Estimates, from a fitted model

ML-estimated bandgap [eV]:
CuGa0.6Cr0.4O2: 2.9
Y0.2Ag0.8SeO3F: 3.3
Al0.14CuIn0.86S2: 1.6
Ga1.01Cu0.43Se2.57: 1.5
BZn6BrO7: 3.6
AlSm3S3O3: 2.9
KBeCr5O9: 2.6
CdTe0.9S0.1: 1.4
SnAg8Te6: 0.51
Rb2Gd2Y4Ga2O13: 5.0
Na2Sb2In2MnS8: 1.7
La1.92Ba0.08NiO4: 3.7
InCa3Sb3: 0.72
EuPtS3: 0.9
Al3.96Mn0.04C3: 2.2
Ba2CoW0.96Mo0.04O6: 2.4
Sn0.5W0.5S2: 1.3
V5Ag3S14: 0.62
Al0.02Cd0.98Sb0.01Te0.99: 1.5
Ca3Al2P4O16: 7.5
NaCu0.5Ag1.5O2: 1.7
SrGe6N8: 2.8
MgH2SeO5: 5.4
SrTe6B3Ag (Cc, monoclinic): 1.3
NaInGe3Se8: 2.2
ScTeBr: 1.5
Zn4Cl3: 2.9
EuNb2O5 (Pbam, orthorhombic): 0.67
La1.2Ba2.484Cu0.216TaO7.31: 2.6
B5.52Se0.48C (Cmcm, orthorhombic): 3.0
Hg3K2Se4: 1.9
As2S0.1Se2.9: 1.9